According to ML-r2SCAN+rVV10, a-TaYOx (Ta:Y = 65:35) (remark: a learned potential made the glass) has a mean coordination of the cations of 6.19.
According to ML-r2SCAN+rVV10, a-LuTaScZrOx (Lu:Ta:Sc:Zr = 62:16:13:9) (remark: a learned potential made the glass) has a mean coordination of the cations of 6.11.
According to ML-r2SCAN+rVV10, amorphous Ta82Si10La8 oxide (remark: a learned potential made the glass) has a mean coordination of the cations of 5.59.
At the ML-r2SCAN+rVV10 level, amorphous Zr62Mg38 oxide (remark: a learned potential made the glass) shows a mean coordination of the cations of 5.87.
At the ML-r2SCAN+rVV10 level, amorphous Co74Zr17Al9 oxide (remark: a learned potential made the glass) shows a mean coordination of the cations of 5.05.
According to ML-r2SCAN+rVV10, a-SiGeBOx (Si:Ge:B = 65:29:6) (remark: a learned potential made the glass) has a mean coordination of the cations of 3.95.
According to ML-r2SCAN+rVV10, a-La-Zr-Hf-Sc-O-N (cation ratio La:Zr:Hf:Sc = 47:28:16:9, N/(N+O) = 0.79) (remark: a learned potential made the glass) has a mean coordination of the cations of 5.49.
At the ML-r2SCAN+rVV10 level, a-HfAlTaOx (Hf:Al:Ta = 57:27:16) (remark: a learned potential made the glass) shows a mean coordination of the cations of 5.89.
According to ML-r2SCAN+rVV10, amorphous As68Ge20Al8Sn4 oxide (remark: a learned potential made the glass) has a mean coordination of the cations of 4.38.
According to ML-r2SCAN+rVV10, a-HfLaZrSiOx (Hf:La:Zr:Si = 41:29:15:15) (remark: a learned potential made the glass) has a mean coordination of the cations of 6.21.
At the ML-r2SCAN+rVV10 level, a-Hf-B-O-N (cation ratio Hf:B = 54:46, N/(N+O) = 0.26) (remark: a learned potential made the glass) shows a mean coordination of the cations of 4.86.
At the ML-r2SCAN+rVV10 level, a-ZrSnZnOx (Zr:Sn:Zn = 66:24:10) (remark: a learned potential made the glass) shows a mean coordination of the cations of 6.16.
According to ML-r2SCAN+rVV10, a-NbTiWZrOx (Nb:Ti:W:Zr = 57:21:17:5) (remark: a learned potential made the glass) has a mean coordination of the cations of 5.50.
According to ML-r2SCAN+rVV10, amorphous Al65Ni35 oxynitride with 11% N (remark: a learned potential made the glass) has a mean coordination of the cations of 4.50.
According to ML-r2SCAN+rVV10, a-Hf-Nb-O-N (cation ratio Hf:Nb = 59:41, N/(N+O) = 0.08) (remark: a learned potential made the glass) has a mean coordination of the cations of 6.12.
According to ML-r2SCAN+rVV10, a-BiTiOx (Bi:Ti = 67:33) (remark: a learned potential made the glass) has a mean coordination of the cations of 5.47.